Surrogate-model predictions

- Immm Nb3B4(001) on I-42d CuGaS2(101): surrogate r²SCAN+rVV10 (remark: this method failed a lab check: work of separation) work of separation W_sep 2.38 J/m^2
- C2/m Sr2Ru3O10(10-1) on Fd-3m Si(100): surrogate r²SCAN+rVV10 (remark: this method failed a lab check: work of separation) work of separation W_sep 3.77 J/m^2
- Pm-3m ScF3(110) on R-3m Sr2NBr(10-14): surrogate r²SCAN+rVV10 work of separation W_sep 0.57 J/m^2
- rock-salt ThSe (100) with a cubic Mo₃Ge (100) overlayer: surrogate r²SCAN+rVV10 work of separation W_sep 2.32 J/m^2
- cubic PbTe (110) with an orthorhombic ZrGe₂ (010) overlayer: surrogate r²SCAN+rVV10 (remark: this method failed a lab check: work of separation) work of separation W_sep 1.15 J/m^2
- AlB2-type ThNi₂ (0001) with a tetragonal WSi₂ (001) overlayer: surrogate r²SCAN+rVV10 work of separation W_sep 4.6 J/m^2
- rhombohedral NaInSe₂ (101̄4) with a cubic ZnS (110) overlayer: surrogate r²SCAN+rVV10 work of separation W_sep 0.58 J/m^2
- hexagonal HfB₂ (101̄1) with a D03 Fe₃Al (100) overlayer: surrogate r²SCAN+rVV10 work of separation W_sep 4.78 J/m^2
- tetragonal Sn (101) with a cubic YB₁₂ (110) overlayer: surrogate r²SCAN+rVV10 work of separation W_sep 1.78 J/m^2
- Cmce CoGe2(111) on I4/mcm Ir3Si(110): surrogate r²SCAN+rVV10 work of separation W_sep 4.33 J/m^2
- orthorhombic YGe₃ (010) with a hexagonal Co (101̄0) overlayer: surrogate r²SCAN+rVV10 work of separation W_sep 3.57 J/m^2
- orthorhombic Na₂S₅ (011) with a rhombohedral LaCuO₃ (011̄2) overlayer: surrogate r²SCAN+rVV10 (remark: this method failed a lab check: work of separation) work of separation W_sep 0.64 J/m^2
- hexagonal PdTe (101̄0) with a hexagonal AuSn (0001) overlayer: surrogate r²SCAN+rVV10 work of separation W_sep 1.2 J/m^2
- P21/c MoO2(010) on Im-3m Cr(111): surrogate r²SCAN+rVV10 work of separation W_sep 2.85 J/m^2
- cubic KCl (110) with a cubic CoAl (100) overlayer: surrogate r²SCAN+rVV10 (remark: this method failed a lab check: work of separation) work of separation W_sep 0.77 J/m^2
- P-3m1 Sb2Te(0001) on I4/mcm CuAl2(211): surrogate r²SCAN+rVV10 work of separation W_sep 0.9 J/m^2
- trigonal MgCl₂ (0001) with an orthorhombic Na₂PtO₂ (011) overlayer: surrogate r²SCAN+rVV10 work of separation W_sep 0.27 J/m^2
- Pm-3m Sr3SnO(110) on Ia-3 Y2O3(110): surrogate r²SCAN+rVV10 (remark: this method failed a lab check: work of separation) work of separation W_sep 1.09 J/m^2
- tetragonal CrO₂ (110) with a cubic NdSe (100) overlayer: surrogate r²SCAN+rVV10 work of separation W_sep 3.08 J/m^2
- I4/mcm Mo2B(211) on Fm-3m PbS(100): surrogate r²SCAN+rVV10 (remark: this method failed a lab check: work of separation) work of separation W_sep 2.31 J/m^2
- cubic CdS (100) with a cubic TiC (100) overlayer: surrogate r²SCAN+rVV10 (remark: this method failed a lab check: work of separation) work of separation W_sep 0.78 J/m^2
- P4/nmm HfSiS(001) on Pbcn W2C(111): surrogate r²SCAN+rVV10 work of separation W_sep 2.02 J/m^2
- tetragonal AlGaAs₂ (112) [zincblende (110)] with a rhombohedral RbDyO₂ (101̄1) overlayer: surrogate r²SCAN+rVV10 work of separation W_sep 0.97 J/m^2
- orthorhombic LaInO₃ (001) with a tetragonal PbClF (001) overlayer: surrogate r²SCAN+rVV10 work of separation W_sep 0.64 J/m^2
- tetragonal TaO₂ (100) with a trigonal Ag₂F (101̄0) overlayer: surrogate r²SCAN+rVV10 work of separation W_sep 1.41 J/m^2
- tetragonal Ga₂AsP (100) [zincblende (110)] with a tetragonal AgLaOS (001) overlayer: surrogate r²SCAN+rVV10 work of separation W_sep 1.03 J/m^2
- tetragonal Pt₃Ge (101) with a tetragonal TiSb₂ (112) overlayer: surrogate r²SCAN+rVV10 work of separation W_sep 2.47 J/m^2
- cubic BaS (100) with a HfO₂ (010) [Pbca] overlayer: surrogate r²SCAN+rVV10 work of separation W_sep 0.94 J/m^2
- rhombohedral CuAlO₂ (011̄2) with a cubic CoAl (111) overlayer: surrogate r²SCAN+rVV10 (remark: this method failed a lab check: work of separation) work of separation W_sep 1.64 J/m^2
- I-42d AgGaSe2(101) on Amm2 BaTiO3(100): surrogate r²SCAN+rVV10 work of separation W_sep 0.45 J/m^2
- tetragonal PbTiO₃ (100) with a L10 NbIr (101) overlayer: surrogate r²SCAN+rVV10 (remark: this method failed a lab check: work of separation) work of separation W_sep 2.15 J/m^2
- tetragonal FePt (001) with a tetragonal TaAs (103) overlayer: surrogate r²SCAN+rVV10 work of separation W_sep 3.65 J/m^2